ML estimates for known or invented materials (not first-principles results):

We ran ML-DFT-r2SCAN on the TlKBr4 (001) surface (Pnna) and found that its VBM depth below vacuum is 7.42 eV.
We ran ML-r²SCAN+U on the AuCu3O2 (111) surface (I4132) and found that its VBM depth below vacuum is 5.43 eV.
We ran ML-DFT-r2SCAN on the Y4O3N2 (001) surface (Cmcm) and found that its VBM depth below vacuum is 4.46 eV.
When the (100) surface of SnSiO4 (I41/amd) is calculated with ML-DFT-r2SCAN, the VBM depth below vacuum is 8.22 eV.
When the (100) surface of KTl3Se2 (C2/m) is calculated with ML-r²SCAN+rVV10, the VBM depth below vacuum is 3.81 eV.
We ran ML-DFT-r2SCAN on the (100) surface of Tl2ZrSnS4 (C2/c) and found that its VBM depth below vacuum is 4.30 eV.
We ran ML-DFT-r2SCAN on the CsSrSiO4Li (001) surface (P21) and found that its VBM depth below vacuum is 3.56 eV.
We ran ML-DFT-r2SCAN on the FeGaN2 (120) surface (Pna21) and found that its VBM depth below vacuum is 4.85 eV.